Please note that all values here are machine-learned estimates of the indicated method's results, not actual calculations or measurements. Some random noise has been added.

For the LaSi2/SiGe(001) heterointerface hosting the Cu interstitial (remark: an idealized interface), the segregation energy (minimum dopant energy over interface sites minus its energy within the semiconductor) expected from estimated r2SCAN is about -2.0 eV.
Density functional theory with estimated HSE06 puts the sequential binding energy (energy with which the preformed neutral cluster holds one further neutral interstitial) for the dopant-decorated vacancy Zn4V in Si (Fd-3m) after capturing Au at an interstitial site at 3.95 eV.
For the O interstitial attached to a complex of one vacancy and one Ge on adjoining lattice sites in silicon, estimated HSE06 gives the attachment energy (one extra neutral interstitial joining a neutral cluster, positive if bound) as 2.5 eV.
Note on the Si_O substitutional defect next to the Ga-on-Zn substitution in ZnO: pair binding energy (neutral charge states, negative if unbound) with estimated HSE06 is 1.1 eV.
The value we adopt for the estimated r2SCAN interfacial segregation energy of the Na interstitial at the interface of TaGe2 (CrSi2 type) on Ge(111) (remark: an idealized interface) is about -0.8 eV.
If estimated HSE06 is used for a defect pair in SiGe (F-43m) with Mg substituting for Si next to Cu occupying one Ge site (remark: all defects neutral), the resulting defect-defect binding energy is 1.1 eV.
Here the binding energy (drop in energy from two distant neutral defects to one neutral pair) for the 1NN complex of one Ta atom in place of a host Ge atom with an extra S atom between lattice sites in Ge (Fd-3m) is given by estimated HSE06 as 1.9 eV.
Within estimated r2SCAN, the segregation energy for S on a host lattice site at an interface site in the Hf2Pd (relaxed from COD 1522586)/Si(001) stack (remark: an idealized interface) comes to about -2.2 eV.
The best-site segregation energy (interface minus semiconductor interior) for Mo at an interstitial site at the plane of contact between TaV2 and Si(110) (remark: an idealized interface), according to estimated r2SCAN, is -3.34 eV.
Turning to Hf0.5Zr0.5O2 in hafnia's polar orthorhombic form, with Hf and Zr in alternate (001) planes containing the Pt_i defect and the N-on-O substitution as nearest neighbours, the estimated HSE06 pair binding strength (energy by which the neutral pair lies below its separate neutral constituents) amounts to 4.3 eV.
Turning to the Bi-on-Ge substitution at an interface site in the VSi2/Ge(111) stack (remark: an idealized interface), the estimated r2SCAN minimum segregation energy (interface minus semiconductor interior, at the most favourable site) amounts to about -1.11 eV.
Density functional theory with estimated r2SCAN puts the relaxed separation energy per unit area for LiTaO3(10-10) (lithium niobate structure) coated with Ru(0001), with 7.1e14 O atoms per square centimetre at the boundary (remark: not checked against measurements) at about 0.29 J/m2.
Based on estimated r2SCAN+rVV10, the impurity-modified work of separation for Ba(110) deposited over 5.8 F atoms per square nanometre on ThO2(111) (fluorite structure) (remark: this method failed a lab check: a work of adhesion's change between two substrates) is estimated at about 0.81 J/m2.
